Surrogate-model predictions

ML-r2SCAN gives Sc_i in charge state +3 in ZnSe (space group F-43m) (zinc-blende) a diffusion barrier of 1.34 eV.